Estimates, from a fitted model

For each compound: ML-estimated shear modulus [GPa]; ML-estimated Debye temperature θ_D [kelvins]
Mo2CGe 100, 433
copper silicofluoride 26, 364
K2O5 9, 249
H4N2Ni 23, 458
Al0.24Si0.76H0.016O1.972 40, 569
Fe0.83Hf0.17 79, 377
Gd2BaAl2O7 90, 506
Sr2YCu3O7 67, 444
Zr3Mn4Al4Sn2C8 90, 482
Tb0.2Ho0.8 25, 178
Sc(FeCl)2 24, 286
Ge2N2S 51, 442
SrFeSiO4 46, 469
Ti3ZnO 80, 465
Pt3Sb4 36, 210
Fe4SiTeCl2O7 31, 358